# Learned estimates of DFT results for materials that may not exist

A germanium-site vacancy (V_Ge) in Cs₂GeS₃ (space group Imm2, #44) was studied in ML-r2SCAN with HSE06 band edges (remark: further charges may be stable), where its charge-state transition level (0/-) referenced to the VBM equals 2.19 eV. Within ML-r²SCAN, BrCuO₂Pu (space group Pc, #7) is found to have an E_f of -2.16 eV/atom. Ta4V2Mo4O23 (space group P1) was studied in ML-r2SCAN+U, where its predicted band gap equals 0.77 eV. Tl2BaUTe4 (space group Cm) was studied in ML-HSE, where its predicted band gap equals 1.44 eV. Hf13Pd5Ag2 (space group P4/mmm) was studied in ML-r²SCAN, where its plasma frequency equals 3.51 eV. Within ML-r²SCAN, CoCd on amorphous HfO2 (remark: a learned potential made the glass) is found to have a work of separation with slabs frozen at the interface geometry of 0.54 J m-2. Na₀.₃₆Sb₀.₁₂Te₀.₅₂ glass was studied in ML-r2SCAN+rVV10 (remark: a learned potential made the glass), where its mass per unit volume equals 4.98 g/cm³. barium lanthanum niobium oxide (BaLaNbO₅) (space group P1, #1) was studied in ML-r²SCAN, where its shear elastic modulus equals 42.4 GPa. Si–C–N glass (19 at.% Si, 71 at.% C and 10 at.% N, 3.108 g/cc) was studied in ML-r2SCAN+rVV10 (remark: a learned potential made the glass), where its elastic modulus equals 415 GPa. Bi₂O₄STi (space group P1, #1) was studied in ML-r2SCAN+rVV10, without spin-orbit coupling, over all directions, where its me* equals 0.57 m₀. An antimony dopant on a germanium site (Sb_Ge) in Al₂Ge₂O₇ (space group C2/c, #15) was studied in ML-r2SCAN with HSE06 band edges (remark: further charges may be stable), where its charge-state transition level (+/0) referenced to the VBM equals 3.67 eV. Be₄S₃Se (space group R3m, #160) was studied in ML-r²SCAN, where its static relative permittivity equals 7.1. Within ML-HSE, a carbon dopant on a sulfur site (C_S) in rubidium cesium sulfide (RbCsS) (space group Pnma, #62) (remark: further charges may be stable) is found to have a charge-state transition level (0/-) referenced to the VBM of 2.96 eV. Within ML-r²SCAN, rubidium sodium scandium selenide (Rb₇NaSc₂₄Se₃₂) (space group P4/mmm, #123) is found to have an E_f of -1.85 eV/atom. Within ML-r2SCAN+rVV10, P-43m Cu3VS4(110) on Pm-3m RbGeI3(110) (remark: this method failed a lab check) is found to have a work of separation of 0.51 J m-2. The (011) surface of Pd3Se (space group Cmcm) was studied in an ML model of the study of adsorption in HSE06 (starting from r2SCAN's structures), where its DFT-HSE06 adsorption energy of atomic hydrogen equals -0.35 eV. Within ML-r²SCAN, Mg₀.₅₇Y₀.₂₆Si₀.₁₇O₁.₃ glass (remark: a learned potential made the glass) is found to have a predicted band gap Eg including band-tail states of 3.99 eV. Within ML-r2SCAN+rVV10, C49-structured titanium disilicide (111) with a cadmium (0001) overlayer (remark: this method failed a lab check) is found to have a work of separation of 1.11 J m-2. Within ML-r²SCAN, amorphous Al41Si38La21 oxide (remark: a learned potential made the glass) is found to have a predicted band gap Eg including band-tail states of 4.33 eV. The (010) surface plane of zirconium vanadium tungsten carbide (Zr₃V₄WC₆) (space group Cmcm, #63) was studied in ML-RPBE, where its O adsorption energy (RPBE) equals -1.31 eV. Hf-terminated strontium hafnate (010) with a thallium (0001) overlayer was studied in ML-r2SCAN+rVV10 with HSE06 band edges, where its electron Schottky barrier equals 2.24 eV. the junction between In₀.₆₂₅Ga₀.₃₇₅As₀.₅P₀.₅ and gallium phosphide, pseudomorphic on GaAs(001) was studied in ML-HSE06+SOC (remark: this method failed a lab check), where its valence band offset Ev(In₀.₆₂₅Ga₀.₃₇₅As₀.₅P₀.₅) − Ev(GaP) equals 0.23 eV. C₆H₂Cl₃Sn (space group P2₁/c, #14) was studied in ML-r2SCAN+rVV10, where its E_f equals -0.21 eV/atom. Within ML-HSE06+SOC, the junction between aluminum phosphide and AlP₀.₃₁₂₅As₀.₆₈₇₅, pseudomorphic on In₀.₀₆₂₅Al₀.₉₃₇₅P(001) (remark: this method failed a lab check) is found to have a conduction band offset Ec(AlAs₀.₆₈₇₅P₀.₃₁₂₅) − Ec(AlP) of 0.11 eV. Within ML-r2SCAN+rVV10, lanthanum palladium silicide (La₂PdSi) (space group P2₁/m, #11) is found to have an E_f of -0.80 eV/atom. the junction between Ba₀.₅Sr₀.₅Zr₀.₂₅Sn₀.₇₅O₃ and KNb₀.₅Ta₀.₅O₃, pseudomorphic on CaHf₀.₅Sn₀.₅O₃(001) was studied in an ML model of a dielectric-dependent hybrid+SOC (remark: this method failed a lab check), where its conduction band offset Ec(KTa₀.₅Nb₀.₅O₃) − Ec(Ba₀.₅Sr₀.₅Zr₀.₂₅Sn₀.₇₅O₃) equals -1.62 eV. Within ML-r2SCAN+rVV10, Si₀.₄₇N₀.₀₉O₀.₀₇H₀.₃₇ glass (2.115 g/cc) (remark: a learned potential made the glass) is found to have an elastic modulus of 71 GPa. Within ML-HSE06 on a learned potential's paths, selenium diffusion via vacancies in bismuth selenide (Bi₂Se₃) (space group P2₁/c, #14) (ion charge: -2, path: the easiest) is found to have a migration barrier of 0.84 eV. Within ML-r²SCAN, Ru₃Zr/a-HfSiO₄ (remark: a learned potential made the glass; this method failed a lab check) is found to have a gate electrode EWF of 4.27 eV. Within ML-HSE, antisite phosphorus on the silicon sublattice (P_Si) in AgGaP₄Si₂ (space group I4̄, #82) (remark: further charges may be stable) is found to have a charge-state transition level (+/0) referenced to the VBM of 1.58 eV. KAsNb2O8 (space group P-3) was studied in ML-r²SCAN, where its me* equals 2.32 m₀. orthorhombic scandium monogermanide (010)/tetragonal tin (100) was studied in ML-r2SCAN+rVV10 (remark: this method failed a lab check), where its work of separation equals 1.48 J m-2.